hexagonal MgZr3Al11Co5 [P63/mcm, #193] by ML-r2SCAN => worst-axis ρ0λ 39.6 ×10⁻¹⁶ Ω m²